Estimated by a model fitted to DFT

anti-ThCr2Si2-type Gd₂BiO₂(001)/cubic Hg₃S₂Cl₂(100) junction | estimated r2SCAN+rVV10 (remark: this method failed a lab check: work of separation) | work of separation 2.79 J/m²
Im-3m Na(111) on Pm-3m LaB6(111) | estimated r2SCAN+rVV10 | work of separation 1.11 J/m²